Zr3SnC (Cmcm), (130) surface by ML-RPBE → E_ad of N using RPBE -2.2 eV